Surrogate-model predictions

diamond (C), nearest-neighbor pair of interstitial Cu and Pt in place of one C atom
functional: ML-estimated HSE06
remark: shallow levels aren't counted
E_C − ε(+1/0): 3.61 eV